Surrogate-model predictions

Within ML-estimated r2SCAN+rVV10, orthorhombic Cu₂GeTe₃(101) grown on trigonal HfSe₂(0001) (remark: this method failed a lab check: work of separation) is found to have a work of separation of 0.34 J m-2. Pm-3m AuZn(110) on I41/amd TiO2(101) was studied in ML-estimated r2SCAN+rVV10 (remark: this method failed a lab check: work of separation), where its work of separation equals 0.8 J m-2. Within ML-estimated r2SCAN+rVV10, Fm-3m Rh(100) on P4/mmm CuAu(101) is found to have a work of separation of 3.58 J m-2. cubic CuI(110) grown on cubic BaTe(100) was studied in ML-estimated r2SCAN+rVV10, where its work of separation equals 0.28 J m-2. Within ML-estimated r2SCAN+rVV10, orthorhombic In₄Se₃(010) grown on cubic MgAl₂O₄(100) is found to have a work of separation of 0.97 J m-2. Within ML-estimated r2SCAN+rVV10, cubic Fe(100) grown on cubic Ca₄Al₆O₁₃(100) (remark: this method failed a lab check: work of separation) is found to have a work of separation of 0.82 J m-2. Within ML-estimated r2SCAN+rVV10, cubic ThGe(100) grown on tetragonal Mo₅Si₃(100) is found to have a work of separation of 3.1 J m-2. cubic LaRh₂(111) grown on hexagonal Tc(0001) was studied in ML-estimated r2SCAN+rVV10, where its work of separation equals 3.26 J m-2. tetragonal Hf₃Ge₂(100) grown on cubic YZn(100) was studied in ML-estimated r2SCAN+rVV10, where its work of separation equals 3.21 J m-2. cubic CoGa(110) grown on tetragonal YSi₂(103) was studied in ML-estimated r2SCAN+rVV10, where its work of separation equals 2.34 J m-2. cubic Nb₃Ge(100) grown on tetragonal NbAs(103) was studied in ML-estimated r2SCAN+rVV10, where its work of separation equals 2.91 J m-2. Within ML-estimated r2SCAN+rVV10, Fm-3m HgPo(110) on P63/mmc BN(0001) (remark: this method failed a lab check: work of separation) is found to have a work of separation of 0.4 J m-2.